Estimates, from a fitted model

Students should remember that VNbFe [P63/mmc] has an ML-estimated longitudinal sound velocity of 5.8 km·s⁻¹.